# Predictions of a model fitted to DFT for materials that may not exist (not first-principles results)

When SrLaAu2Zn (I-4m2) is calculated with ML-r²SCAN, the bandwidth of hyperbolic dispersion is 0.000 eV.
We ran ML-r²SCAN on Sc3Au2Zn2 (Cmmm) and found that its bandwidth of hyperbolic dispersion is 0.000 eV.
We ran ML-r²SCAN on LaMn2Ir3 (P6/mmm) and found that its bandwidth of hyperbolic dispersion is 0.000 eV.
We ran ML-r²SCAN on CaRhB3 (Cmcm) and found that its bandwidth of hyperbolic dispersion is 0.000 eV.
We ran ML-r²SCAN on Ni4Pt5Ag (P4/mmm) and found that its bandwidth of hyperbolic dispersion is 0.000 eV.
We ran ML-r²SCAN on LiRh5In4 (C2/m) and found that its bandwidth of hyperbolic dispersion is 0.000 eV.
When Cu3MoO3 (P21/m) is calculated with ML-r²SCAN, the bandwidth of hyperbolic dispersion is 0.710 eV.
When La2Ag3Mg2 (Cmcm) is calculated with ML-r²SCAN, the bandwidth of hyperbolic dispersion is 0.000 eV.
When LaEu7In8Ga7Bi8 (I-4m2) is calculated with ML-r2SCAN+rVV10, the bandwidth of hyperbolic dispersion is 0.000 eV.
When Eu2Cd2P3 (C2/m) is calculated with ML-r²SCAN, the bandwidth of hyperbolic dispersion is 0.000 eV.
When Sr3Ga4Ru5Pt12 (P63/mmc) is calculated with ML-r²SCAN, the bandwidth of hyperbolic dispersion is 0.000 eV.
When HfNbMnS4 (Imm2) is calculated with ML-r²SCAN, the bandwidth of hyperbolic dispersion is 0.023 eV.
When La3PtAu3 (C2/m) is calculated with ML-r²SCAN, the bandwidth of hyperbolic dispersion is 0.000 eV.
When Rh2NbGa (Pmmn) is calculated with ML-r²SCAN, the bandwidth of hyperbolic dispersion is 0.000 eV.
When V5Cr4Zn (P4/mmm) is calculated with ML-r²SCAN, the bandwidth of hyperbolic dispersion is 0.000 eV.
When Au2ZrGe (P4/mmm) is calculated with ML-r²SCAN, the bandwidth of hyperbolic dispersion is 0.000 eV.